Machine-learning estimates, not calculations

Formula  Theory  Remark  Work of separation per unit area [J/m2]
cubic BaNbO3 (100)/tetragonal SnO (001)  ML-predicted r2SCAN+rVV10  this method failed a lab check: work of separation  0.69
Fm-3m ScAs(100) on Pnnm CaCl2(110)  ML-predicted r2SCAN+rVV10  this method failed a lab check: work of separation  0.47
hexagonal V2AlC (10-10)/hexagonal Ru (10-10)  ML-predicted r2SCAN+rVV10  -  3.45
Fd-3m HfW2(100) on Fddd BaAu2P4(001)  ML-predicted r2SCAN+rVV10  this method failed a lab check: work of separation  4.36
trigonal Co2AlSi2 (01-11)/orthorhombic Cs2Se3 (010)  ML-predicted r2SCAN+rVV10  this method failed a lab check: work of separation  0.59
chalcopyrite CaGeN2 (001)/tetragonal XeF2 (101)  ML-predicted r2SCAN+rVV10  -  1.33
tetragonal TiAl3 (101)/rhombohedral Sb2Te2Se (0001)  ML-predicted r2SCAN+rVV10  this method failed a lab check: work of separation  1.65
Cmcm CrB(010) on Cmcm LaRh(010)  ML-predicted r2SCAN+rVV10  -  3.16
fcc Al (100)/orthorhombic Fe3Al2Si4 (001)  ML-predicted r2SCAN+rVV10  -  2.95
C15 YPt2 (100)/pyrite-type PdAs2 (100)  ML-predicted r2SCAN+rVV10  -  2.42
orthorhombic LaRh (001)/cubic Fe4N (100)  ML-predicted r2SCAN+rVV10  -  2.99
trigonal Sc2C (0001)/trigonal ZrTe2 (0001)  ML-predicted r2SCAN+rVV10  -  1.96